Machine-learning estimates, not calculations

| compound | space group | system | method | result |
|---|---|---|---|---|
| HfO2 | Pca21 | La on Hf's site next to Lu on Hf's site | surrogate HSE06 | pair binding energy (positive means attraction) for (La<sub>Hf</sub>-Lu<sub>Hf</sub>)<sup>1+</sup> from La<sub>Hf</sub><sup>1+</sup> + Lu<sub>Hf</sub><sup>0</sup> 0.79 eV |
| 2H-tungsten disulphide | - | Ba<sub>W</sub>-Si<sub>S</sub> | estimated HSE06 | pair binding energy (positive means attraction) for Fermi energy at the valence band edge 1.83 eV |
| rutile SnO2 | P42/mnm | P on O's site next to Ta on Sn's site | ML-HSE06 | pair binding energy (positive means attraction) for (P<sub>O</sub>-Ta<sub>Sn</sub>)<sup>2+</sup> from P<sub>O</sub><sup>1+</sup> + Ta<sub>Sn</sub><sup>1+</sup> -0.1 eV |
| hafnium orthosilicate | I4<sub>1</sub>/amd | B<sub>Si</sub>-In<sub>Hf</sub> | ML-HSE06 | pair binding energy (positive means attraction) for neutral defects 1.21 eV |
| zinc-blende InP | F-43m | As on In's site next to Sb on In's site | ML-HSE06 | pair binding energy (positive means attraction) for (As<sub>In</sub>-Sb<sub>In</sub>)<sup>3+</sup> from As<sub>In</sub><sup>1+</sup> + Sb<sub>In</sub><sup>2+</sup> -0.44 eV |
| zinc-blende Si<sub>0.5</sub>Ge<sub>0.5</sub> | F-43m | C<sub>Si</sub>-N<sub>i</sub>, ordered alloy | estimated HSE06 | pair binding energy (positive means attraction) for (C<sub>Si</sub>-N<sub>i</sub>)<sup>1-</sup> from C<sub>Si</sub><sup>0</sup> + N<sub>i</sub><sup>1-</sup> 0.74 eV |
| w-aluminum nitride | - | As<sub>N</sub>-I<sub>N</sub> | surrogate HSE06 | pair binding energy (positive means attraction) for (As<sub>N</sub>-I<sub>N</sub>)<sup>4+</sup> from As<sub>N</sub><sup>2+</sup> + I<sub>N</sub><sup>2+</sup> -1.08 eV |
| zinc-blende ZnS | F-43m | Mn on Zn's site next to interstitial Li | ML-estimated HSE06 | pair binding energy (positive means attraction) for (Mn<sub>Zn</sub>-Li<sub>i</sub>)<sup>1+</sup> from Mn<sub>Zn</sub><sup>0</sup> + Li<sub>i</sub><sup>1+</sup> 0.18 eV |
| α-aluminium oxide | - | Ga<sub>Al</sub>-C<sub>i</sub> | surrogate HSE06 | pair binding energy (positive means attraction) for Fermi energy at mid-gap 0.22 eV |
| m-zirconium oxide | - | Ga<sub>O</sub>-Nb<sub>Zr</sub> | ML-estimated HSE06 | pair binding energy (positive means attraction) for (Ga<sub>O</sub>-Nb<sub>Zr</sub>)<sup>1-</sup> from Ga<sub>O</sub><sup>1-</sup> + Nb<sub>Zr</sub><sup>0</sup> 1.13 eV |
| diamond cubic silicon | Fd-3m | Be<sub>Si</sub>-In<sub>Si</sub> | estimated HSE06 | pair binding energy (positive means attraction) for (Be<sub>Si</sub>-In<sub>Si</sub>)<sup>1-</sup> from Be<sub>Si</sub><sup>2-</sup> + In<sub>Si</sub><sup>0</sup> + h⁺ 1.01 eV |
| rutile titania | P4<sub>2</sub>/mnm | As<sub>O</sub>-Cu<sub>i</sub> | ML-HSE06 | pair binding energy (positive means attraction) for neutral defects 1.8 eV |
| wurtzite gallium(III) nitride | - | Sn<sub>Ga</sub>-Y<sub>Ga</sub> | ML-estimated HSE06 | pair binding energy (positive means attraction) for (Sn<sub>Ga</sub>-Y<sub>Ga</sub>)<sup>1+</sup> from Sn<sub>Ga</sub><sup>1+</sup> + Y<sub>Ga</sub><sup>0</sup> -0.03 eV |
| ordered Hf<sub>0.5</sub>Zr<sub>0.5</sub>O<sub>2</sub> | Pc | V<sub>Zr</sub>-N<sub>i</sub>, ordered alloy | ML-predicted HSE06 | pair binding energy (positive means attraction) for (V<sub>Zr</sub>-N<sub>i</sub>)<sup>2-</sup> from V<sub>Zr</sub><sup>4-</sup> + N<sub>i</sub><sup>2+</sup> 3.75 eV |
| cubic yttrium(III) oxide | Ia-3 | Ta at the Y position complexed with the vanadium interstitial | ML-estimated HSE06 | pair binding energy (positive means attraction) for (Ta<sub>Y</sub>-vanadium<sub>i</sub>)<sup>3+</sup> from Ta<sub>Y</sub><sup>2+</sup> + vanadium<sub>i</sub><sup>1+</sup> -0.03 eV |
| 2H-WSe2 | P63/mmc | C on Se's site next to Nb on W's site | estimated HSE06 | pair binding energy (positive means attraction) for neutral defects -0.04 eV |
| IGZO | P2/m | Hf<sub>In</sub>-Si<sub>In</sub>, ordered alloy | ML-predicted HSE06 | pair binding energy (positive means attraction) for (Hf<sub>In</sub>-Si<sub>In</sub>)<sup>2+</sup> from Hf<sub>In</sub><sup>1+</sup> + Si<sub>In</sub><sup>1+</sup> -0.04 eV |
| B1 magnesia | - | Ni<sub>Mg</sub>-Cl<sub>i</sub> | ML-estimated HSE06 | pair binding energy (positive means attraction) for (Ni<sub>Mg</sub>-Cl<sub>i</sub>)<sup>0</sup> from Ni<sub>Mg</sub><sup>0</sup> + Cl<sub>i</sub><sup>0</sup> 0.61 eV |
| alpha-quartz silicon dioxide | P3<sub>2</sub>21 | As<sub>Si</sub>-Cr<sub>i</sub> | ML-predicted HSE06 | pair binding energy (positive means attraction) for (As<sub>Si</sub>-Cr<sub>i</sub>)<sup>2+</sup> from As<sub>Si</sub><sup>1+</sup> + Cr<sub>i</sub><sup>1+</sup> -0.67 eV |
| zinc-blende AlAs | F-43m | C on As's site next to Mg on Al's site | estimated HSE06 | pair binding energy (positive means attraction) for neutral defects -0.05 eV |
| cubic diamond (carbon) | - | S<sub>C</sub>-Na<sub>i</sub> | ML-HSE06 | pair binding energy (positive means attraction) for (S<sub>C</sub>-Na<sub>i</sub>)<sup>3+</sup> from S<sub>C</sub><sup>2+</sup> + Na<sub>i</sub><sup>1+</sup> -2.32 eV |
| rhombohedral LaAlO3 | R-3c | Cl on O's site next to P on La's site | ML-estimated HSE06 | pair binding energy (positive means attraction) for neutral defects 2.03 eV |
| 4H-silicon carbide | P6<sub>3</sub>mc | H<sub>C</sub>-Li<sub>i</sub> | ML-estimated HSE06 | pair binding energy (positive means attraction) for (H<sub>C</sub>-Li<sub>i</sub>)<sup>2+</sup> from H<sub>C</sub><sup>1+</sup> + Li<sub>i</sub><sup>1+</sup> 0.25 eV |
| bixbyite indium sesquioxide | - | K<sub>In</sub>-Fe<sub>i</sub> | ML-predicted HSE06 | pair binding energy (positive means attraction) for Fermi energy at the conduction band edge 1.29 eV |